Surrogate-model predictions

P4/mmm Ba2Nb5O9(001) on F-43m CuI(100)
functional: ML-r²SCAN+rVV10
remark: this method failed a lab check: work of separation
work of separation: 0.95 J/m²

film of Ir2Si(001) on FeSi(110)
functional: ML-r²SCAN+rVV10
remark: this method failed a lab check: work of separation
work of separation: 4.03 J/m²

I4/mmm WSi2(110) on Im-3m Ta(111)
functional: ML-r²SCAN+rVV10
work of separation: 4.61 J/m²

I4/mcm Hf2Si(101) on P4/nmm Ba2OTe(001)
functional: ML-r²SCAN+rVV10
remark: this method failed a lab check: work of separation
work of separation: 0.9 J/m²

film of ErMg(110) on Rh2O3(001)
functional: ML-r²SCAN+rVV10
remark: this method failed a lab check: work of separation
work of separation: 5.31 J/m²

Fd-3m YPt2(100) on Fd-3m Si(100)
functional: ML-r²SCAN+rVV10
remark: this method failed a lab check: work of separation
work of separation: 3.31 J/m²

film of LaRh2(111) on SrHg(100)
functional: ML-r²SCAN+rVV10
work of separation: 2.08 J/m²

film of BaS(100) on MgB4(101)
functional: ML-r²SCAN+rVV10
work of separation: 1.41 J/m²

P-6m2 GaSe(0001) on R-3m YOF(0001)
functional: ML-r²SCAN+rVV10
work of separation: 0.35 J/m²

R-3m PdCoO2(01-12) on Pbca PdSe2(001)
functional: ML-r²SCAN+rVV10
remark: this method failed a lab check: work of separation
work of separation: 0.87 J/m²

film of NdTe(100) on ScB12(111)
functional: ML-r²SCAN+rVV10
work of separation: 2.33 J/m²

film of Sb2S3(101) on InGaP2(001) [zincblende (100)]
functional: ML-r²SCAN+rVV10
work of separation: 0.53 J/m²